The numbers that follow are not calculations or measurements: all are machine-learned estimates of what the specified method would give. Some random noise has been added.

The ML-estimated hybrid DFT (HSE06) data give the trap binding energy (last interstitial only, all species neutral, positive if trapped) for Ge containing an extra Nb atom between lattice sites attached to a dopant-vacancy complex of composition Sn3V as 2.3 eV.
For the complex formed when Co at an interstitial site joins the vacancy-dopant cluster GaV in diamond cubic Si (Fd-3m) (remark: all defects neutral), ML-estimated hybrid DFT (HSE06) gives the incremental interstitial binding energy as about 3.42 eV.
The value we adopt for the ML-estimated hybrid DFT (HSE06) pairing energy (> 0 is attractive) for neutral defects of a pair made of substitutional Cd on the Ge site and interstitial O (Cd_Ge–O_i) in zinc-blende Si0.5Ge0.5 (F-43m, no. 216, ordered alloy phase) is about 1.27 eV.
The ML-estimated hybrid DFT (HSE06) number for the E_bind for neutral defects (positive means attraction) of C on Ge's site next to S on Si's site in zinc-blende SiGe (F-43m, an ordered alloy) is 1.5 eV.
[ML-estimated hybrid DFT (HSE06)] The binding energy (positive if they attract) (between neutral defects) for the Hf_i-Ta_i associate in Ge is about 1.5 eV.
Question: For an oxygen–tungsten defect pair (O$_{\mathrm{Si}}$–W$_{\mathrm{i}}$) in Si, what is the binding energy E$_{b}$ for neutral defects (isolated defects minus complex) in ML-estimated hybrid DFT (HSE06)? Answer: 1.94 eV.
In ML-estimated hybrid DFT (HSE06), the E_bind (neutral defects, positive means attraction) associated with As on Si's site next to Be on Ge's site in zinc-blende SiGe (F-43m, an ordered alloy) is 2.2 eV.
With ML-estimated hybrid DFT (HSE06), the interstitial trapping energy (energy before capture minus energy after, neutral charge states throughout) for the complex formed when interstitial Zr joins a monovacancy with two Mg substituted in its first shell in diamond cubic silicon is 1.7 eV.
ML-estimated hybrid DFT (HSE06) predicts the binding energy for neutral pair from neutral constituents (positive = bound) for a substitutional O impurity at the Si site complexed with a substitutional Cr impurity at the Ge site in zinc-blende Si₀.₅Ge₀.₅ (#216, ordered mixed crystal) to be 2.36 eV.
